Estimated by a model fitted to DFT

{"formula": "Ru-ended RuSi(111) (caesium chloride type)/Sb(0001) interface", "xc": "ML-r2SCAN+rVV10", "remark": "this method has passed no lab check, and failed one on pairs that react", "work of separation [J/m²]": 1.92}
{"formula": "Sn-ended SrSnO3(010) (orthorhombic perovskite type)/Rh(111) interface", "xc": "ML-r2SCAN+rVV10", "remark": "this method failed a lab check: a work of adhesion's change between two substrates", "work of separation [J/m²]": 2.18}